Predictions of a model fitted to DFT for materials that may not exist (not calculations).

[ML-r2SCAN+U and HSE06] NiGeF6 in R-3: static permittivity = 4.78
[ML-r2SCAN] monoclinic BaWO3F2 in P21: static permittivity = 14.6
[ML-r2SCAN and r2SCAN+rVV10] triclinic Mg4GeSb2As2 in P1: static permittivity = 15.9
[ML-r2SCANh] K2Ge6O13 in C2/m: static permittivity = 9.9
[ML-r2SCAN] Cs3Y2I9 in R-3c: static permittivity = 7.6
[ML-r2SCAN+U and HSE06] orthorhombic Ba4Cr2MoAuO12 in C2221: static permittivity = 24.6
[ML-r2SCAN and r2SCAN+rVV10] rhombohedral Sc(HTiO2)3 in R-3c: static permittivity = 25.4
[ML-r2SCANh] BaAl2(TeO3)4 in P-1: static permittivity = 12.7
[ML-r2SCAN] monoclinic strontium cerium tin oxide Sr2CeSn2O8 in C2/c: static permittivity = 14.6
[ML-r2SCAN] Ca2GaTiPt2O9F in P1: static permittivity = 17.1
[ML-r2SCAN] cubic barium copper molybdenum oxide Ba2CuMoO6 in Fm-3m: static permittivity = 36.1
[ML-r2SCAN and r2SCAN+rVV10] tetragonal KCu2BrCl2 in P-4m2: static permittivity = 7.1
[ML-r2SCAN+D4] monoclinic sodium bromide Na7Br8 in C2/m: static permittivity = 7.5
[ML-r2SCAN+U and HSE06] monoclinic Ge2NiMnO6 in P21/c: static permittivity = 9.7
[ML-r2SCAN] trigonal silver rhodium hafnium oxide Ag3RhHfO5 in P-31m: static permittivity = 12.0
[ML-r2SCAN+rVV10] monoclinic rubidium mercury chloride RbHg2Cl5 in P21/m: static permittivity = 12.7
[ML-r2SCAN] rhombohedral Sr3(GaO3)2 in R-3c: static permittivity = 13.0
[ML-r2SCAN+rVV10] monoclinic potassium mercury bromide KHg2Br5 in P21/m: static permittivity = 14.3
[ML-r2SCAN] LaInO3 in R-3c: static permittivity = 31.6
[ML-r2SCAN] KNO2 in P3121: static permittivity = 5.18
[ML-r2SCAN] orthorhombic strontium zinc oxide Sr2ZnO3 in Pnma: static permittivity = 13.4
[ML-r2SCANh] monoclinic barium bismuth arsenide Ba6Bi3As in P21/c: static permittivity = 17.2
[ML-r2SCAN+U and HSE06] monoclinic silver copper oxide Ag2CuO4 in P21: static permittivity = 12.5
[ML-r2SCAN] SrAl2S4 in Cccm: static permittivity = 7.9
[ML-r2SCAN] monoclinic actinium lanthanum gallium nitride AcLaGa4N6 in P2: static permittivity = 21.4
[ML-r2SCAN+U and HSE06] kaliochalcite (KCu2H3S2O10): static permittivity = 7.1
[ML-r2SCAN and r2SCAN+rVV10] monoclinic tantalum fluoride TaF4 in C2/m: static permittivity = 7.7
[ML-r2SCAN] Zn2BiAlO5 in Ima2: static permittivity = 20.0
[ML-HSE06] tetragonal CsReO4 in I41/a: static permittivity = 5.18
[ML-r2SCAN and HSE06] MnIn2Se2Te2 in P21: static permittivity = 9.8
[ML-r2SCAN] monoclinic Ca3Cu4Ag2Pd3F31 in C2/c: static permittivity = 7.9
[ML-r2SCAN] monoclinic barium lanthanum silver selenide BaLaAgSe3 in P21/m: static permittivity = 14.2